These calculated values have been blurred a little, so none is exact.

The ΔE_seg (deepest site) obtained with approximate r²SCAN for Fe-doped Ru at 800 K is -0.69 eV.
Approximate r²SCAN ΔE_seg (deepest site) for C in Rh at 550 K: about -1.17 eV.
Note on C-doped Ru at 400 K: ΔE_seg (deepest site) with approximate r²SCAN is -1.8 eV.
The approximate r²SCAN ΔE_seg (deepest site) for Ag-doped Al at 450 K is -0.2 eV.
For the Cu impurity in HCP Co at T = 600 K, the approximate r²SCAN ΔE_seg (deepest site) is about 0.0 eV.
The approximate r²SCAN result for the ΔE_seg (deepest site) of Na-doped Ir at 700 K is about -1.23 eV.
Note on Bi-doped Co at 850 K: ΔE_seg (deepest site) with approximate r²SCAN is about -1.74 eV.
[approximate r²SCAN] The ΔE_seg (deepest site) for W-doped Pd at 600 K is -0.71 eV.
According to approximate r²SCAN, the ΔE_seg (deepest site) for S in Cu at 800 K equals -1.3 eV.
For Cu-doped Rh at 400 K, approximate r²SCAN gives the ΔE_seg (deepest site) as -0.3 eV.
The approximate r²SCAN result for the ΔE_seg (deepest site) of Pt in W at 800 K is about -2.40 eV.
[approximate r²SCAN] The ΔE_seg (deepest site) for In-doped Ru at 400 K is about -0.91 eV.
